Machine-learning estimates, not calculations

[ML-estimated r2SCAN+rVV10] rhombohedral BaNiF6(11-20) with a cubic HfC(100) overlayer (remark: this method failed a lab check: work of separation): W_sep = 2.32 J/m²